Cmc21 Ge2ON2(110) on Pmc21 InGaN2(100) [wurtzite (11-20)], fit 3 | ML-r2SCAN+rVV10 (remark: this method failed a lab check) | separation work: 2.65 J m-2
P63/mmc Ti2AlN(0001) on Fm-3m Ni(111) | ML-r2SCAN+rVV10 (remark: this method failed a lab check) | separation work: 5.54 J m-2